Predictions of a model fitted to DFT for real and hypothetical materials:

| crystal | theory | result |
|---|---|---|
| B1 LuN(100) with a rhombohedral GeTe(11-20) overlayer | ML-r²SCAN+rVV10 with HSE06 band edges | Ev(GeTe) - Ev(LuN) 0.59 eV |
| α-CaF2(110) with a trigonal CaZn2As2(0001) overlayer | ML-r²SCAN+rVV10 with HSE06 band edges | Ev(CaZn2As2) - Ev(CaF2) 5.95 eV |
| I-42d SiO2(110) on P41212 SiO2(100) | ML-r²SCAN+rVV10 with HSE06 band edges | Ev(film) - Ev(substrate) -0.44 eV |
| P63mc BeO(10-10) on P-3m1 BaMg2Sb2(0001) | ML-r²SCAN+rVV10 with HSE06 band edges | Ev(BeO) - Ev(BaMg2Sb2) -4.81 eV |
| orthorhombic ScAlN2(110) [wurtzite (10-10)] with a cubic AlAs(110) overlayer, lattice match 3 | ML-r²SCAN+rVV10 with HSE06 band edges | Ev(AlAs) - Ev(ScAlN2) 1.61 eV |
| B3 AlSb(110) with a tetragonal BiOBr(001) overlayer | ML-r²SCAN+rVV10 with HSE06 band edges | Ev(BiOBr) - Ev(AlSb) -2.82 eV |
| I-42d CdSnAs2(110) on I4/mmm Cs2HgO2(001) | ML-r²SCAN+rVV10 with HSE06 band edges | Ev(CdSnAs2) - Ev(Cs2HgO2) 0.04 eV |
| wurtz-stannite Cu2MgSiSe4(010) with a hexagonal CdS(10-10) overlayer | ML-r²SCAN+rVV10 with HSE06 band edges | Ev(CdS) - Ev(Cu2MgSiSe4) -0.77 eV |
| Cmce KO(010) on Fm-3m NaCl(100) | ML-r²SCAN+rVV10 with HSE06 band edges | Ev(KO) - Ev(NaCl) 3.02 eV |
| rhombohedral Bi2Te2S(0001) with a cubic ZnSe(111)A overlayer | ML-r²SCAN+rVV10 with HSE06 band edges | Ev(ZnSe) - Ev(Bi2Te2S) 0.35 eV |
| monoclinic HfSe3(001) with a cubic LuNiSb(110) overlayer | ML-r²SCAN+rVV10 with HSE06 band edges | Ev(LuNiSb) - Ev(HfSe3) 0.55 eV |
| tetragonal CuInS2(110) with a C-type Lu2Si2O7(110) overlayer | ML-r²SCAN+rVV10 with HSE06 band edges | Ev(Lu2Si2O7) - Ev(CuInS2) -2.93 eV |